Estimates, from a fitted model

Table. ML-estimated volume per atom [Å³].
Sr2NiSO6 | 12.1
Sn3H2O7 | 10.5
AsH5BNO2 | 9.7
WBi2IClO8 | 16.0
Eu2Mg17 | 26
InAsS4 | 25
Mg2LiIO6 (P2_1/c, No. 14) | 10.5
CeCuGe3 | 19.3
SrSmLiS3 | 23
Na2FeSe2O6 | 13.6
CsAg2FeSe3 | 27
RbY(SeO3)Br2 | 25
Si4GaH12NO | 12.6
Zn2AlPN4 | 10.5
Nd3GaAs | 27
NbFeCrO7 | 14.3
SrAs0.3P0.7H3O4 | 11.3
CaCo4Te4Cl1.96Br0.04O12 | 15.6
Mg0.994Cr0.9Al0.003O5.101 | 14.0
P3H5O10 (P-1) | 10.6
KGaZn2Te4 | 31
Ce4Nb33Pt16 (I-43d) | 17.9
Ag2MgSiO4 | 12.8
AgGa3Pr | 19.8
Rb2SbF6 | 17.7
H8PtC2Br2N3O4 | 12.2
Er5Te18O28 | 16.7
Ba2CuLa2O12Te2 (R-3, No. 148) | 14.2
Ba0.92SrCa0.08Ag2P2 | 24
Co6Ir5O16 | 10.3
ErCoAg | 18.2
CrAs4 | 18.4